Estimates, from a fitted model

ML-estimated fundamental band gap [eV]
ZnO$_{0.9}$N$_{0.1}$: 2.83
Sr2GeSe2S2: 2.65
AlTe (space group P6$_{3}$/mmc, #194): 1.86
Na$_{2}$PdO$_{2}$: 1.69
Y$_{4}$InAsSe$_{9}$: 1.46
Cd(BeAs)$_{2}$ (space group P$\bar{3}$m1, #164): 0.98
Tl1.98In0.02O3: 2.29
Cd$_{0.15}$Co$_{0.85}$I$_{2}$O$_{6}$: 3.30
RbSmCl$_{3}$: 1.86
Li$_{3}$B$_{0.95}$C$_{0.05}$N$_{2}$: 4.33
ZnGaSAs: 2.12
LuZnPO: 2.01
Zn$_{0.14}$Mg$_{0.86}$Ga$_{2}$O$_{4}$: 5.28
EuMgSiSe$_{4}$: 2.40
C(NO$_{3}$)$_{2}$: 5.26
RbGeAuS3 (space group P21/c): 2.47
Na$_{2}$In$_{1.88}$Ga$_{0.12}$GeS$_{6}$: 3.17
P$_{0.9}$As$_{0.1}$I$_{3}$: 2.25
Mg$_{2}$MnOsO$_{6}$: 0.66
AlCd$_{2}$AgTe$_{4}$: 1.63
Rb2KBiCl6: 3.28
GaSb$_{0.1}$N$_{0.9}$: 1.86
Zn$_{4}$Sb$_{2}$I$_{3}$: 2.07
Ag3SbS4: 1.47